Estimated by a model fitted to DFT

Calculations on tetragonal CuAl2(101)/L12 NbRh3(100) with surrogate r2SCAN+rVV10 yield a work of separation of 4.62 J/m².
With surrogate r2SCAN+rVV10, we obtain for I41md NbP(001) on Fm-3m Al(111) a work of separation of 3.75 J/m².